Machine-learning estimates, not calculations

surrogate hybrid DFT (HSE06) gives the vacancy-silicon pair (Va(N)–Si(N)) in gallium nitride a pair binding energy (n-type limit, EF = Ec, positive = bound) of 0.87 eV.
ML-hybrid DFT (HSE06) gives the vacancy-tellurium pair (Va(C)–Te(Si)) in 3C-silicon carbide (space group F-43m, no. 216) (remark: shallow levels aren't counted) a transition level (4+/2+) above Ev of 0.32 eV.
ML-estimated hybrid DFT (HSE06) predicts that In on Mg's site next to interstitial Be in MgO (space group Fm-3m) (remark: shallow levels aren't counted) has an acceptor level (0/-) above Ev of 6.45 eV.
ML-hybrid DFT (HSE06) gives the molybdenum-lutetium pair (Mo(Hf)–Lu(Hf)) in ferroelectric orthorhombic hafnia a pair binding energy (neutral pair from neutral constituents, positive = bound) of 2.88 eV.
ML-hybrid DFT (HSE06) gives the tin-lithium pair (Sn(Al)–Li(Al)) in aluminum nitride (remark: shallow levels aren't counted) an acceptor level (0/-) above Ev of 1.34 eV.
ML-predicted hybrid DFT (HSE06) gives the manganese-arsenic pair (Mn(i)–As(Si)) in silicon a pair binding energy (As(Si)^• + Mn(i)^• -> (As(Si)–Mn(i))^••, positive = bound) of -0.3 eV.
estimated hybrid DFT (HSE06) predicts that Te on O's site next to Ti on Zr's site in monoclinic ZrO2 (space group P21/c) has a pair binding energy (neutral pair from neutral constituents, positive = bound) of 0.98 eV.
ML-predicted hybrid DFT (HSE06) predicts that Cl on O's site next to Ga on Ti's site in rutile TiO2 (space group P42/mnm) has a pair binding energy (neutral pair from neutral constituents, positive = bound) of 3.48 eV.